Estimates only: a machine-learned model predicted what each named method would give, and no value below is a calculation or measurement. Some random noise has been added.

The binding energy (cost of moving the two defects far apart, all species neutral) that ML-HSE06 assigns to a pair of adjacent defects in monolayer WSe2 comprising one W atom adsorbed on the sheet and substitutional P on the Se site is 0.8 eV.
For the Ag(111)/rutile-type SnO2(100) interface after the addition of 7.9 atoms of O per square nanometre (remark: this method failed a lab check: a work of adhesion's change between two substrates), the relaxed interfacial work of separation expected from ML-r2SCAN+rVV10 is 1.1 J/m².
The ML-HSE06 defect-pair binding energy (all species neutral, positive for attraction) for C at an interstitial site as a nearest neighbour of substitutional Mn on the Ge site in SiGe (F-43m) is 2.8 eV.
In this work, the defect-defect binding energy for a pair of adjacent defects in SiGe, ordered as zinc blende (the real alloy is random) comprising vanadium substituting for Si and one Fe atom in place of a host Si atom (remark: all defects neutral) at the ML-HSE06 level is about 1.4 eV.
Within ML-r2SCAN, the segregation energy (minimum dopant energy over interface sites minus its energy within the semiconductor) for the HfGe2/Si(001) interface with substitutional Bi on the Si site (remark: an idealized interface) comes to about -1.4 eV.
For an interface between ErS and SiGe(110) containing one Cl atom in an interstitial position (remark: an idealized interface), the interface segregation energy (lowest-energy interface site minus semiconductor bulk site) expected from ML-r2SCAN is about -4.6 eV.
We consider an interstitial O atom directly beside a single W interstitial in ZnTe (F-43m), for which the ML-HSE06 pair stabilization energy (energy saved by combining two neutral defects into a neutral complex) is 2.9 eV.
Going by ML-r2SCAN, the impurity-modified work of separation for the interface between Cr(110) and MnP-type NiGe(210) containing S at a dose of 4.0e14 cm^-2 (remark: not checked against measurements) should be 1.74 J/m2.
Turning to a layer of Sn(100) on a substrate of MoB2(10-14) (rhombohedral MoB2 structure) with Ti at 13.9 atoms per nm² sandwiched between them (remark: not checked against measurements), the ML-r2SCAN relaxed work of separation (cost per unit area of detaching the film, with the impurity on the more favourable face) amounts to 2.96 J/m2.
We report the ML-r2SCAN+rVV10 impurity-modified work of separation for the Sb(0001)/corundum-type Al2O3(0001) junction incorporating 7.3 B atoms per square nanometre (remark: this method failed a lab check: a work of adhesion's change between two substrates) as 1.0 J/m².
In the case of the Pt-on-Si substitution and Co on the Ge sublattice on neighbouring sites in SiGe, ordered as zinc blende (the real alloy is random), the neutral-state binding energy from ML-HSE06 is 0.55 eV.
Here the segregation energy for Ga on the Si sublattice where Zr5Ge3 meets Si(110) (remark: an idealized interface) is given by ML-r2SCAN as -0.86 eV.
In ML-HSE06, the defect-defect binding energy associated with the Sb-on-Ge substitution and an extra Fe atom between lattice sites in adjacent positions in the SiGe, ordered as zinc blende (the real alloy is random) lattice (remark: all defects neutral) is 0.6 eV.
In the case of an overlayer of K(110) on C-ended ζ-Fe2N-type W2C(110) with H at 1.83 monolayer coverage at the buried interface (remark: this method has passed no lab check, and failed one on pairs that react), the impurity-modified work of separation from ML-r2SCAN+rVV10 is 1.7 J/m2.
We report the ML-HSE06 binding energy (cost of moving the two defects far apart, all species neutral) for the B_i defect immediately neighbouring a single P atom replacing Si in SiGe, ordered as zinc blende (the real alloy is random) as about 1.25 eV.
Turning to Y substituting for Si and As occupying one Si site side by side in silicon (remark: all defects neutral), the ML-HSE06 binding energy amounts to about 2.02 eV.
This section concerns the nearest-neighbour configuration of an interstitial Mo atom and Mo occupying one W site in WS2 (P63/mmc), whose pair binding strength (energy by which the neutral pair lies below its separate neutral constituents) in ML-HSE06 is 1.33 eV.
